According to ML-r2SCAN+rVV10, cubic CuZnRhLi (F4̄3m, #216) has an incompressibility of 136 GPa.

According to ML-r2SCAN+rVV10, monoclinic NbTe₃Br (C2/c, #15) has an incompressibility of 21 GPa.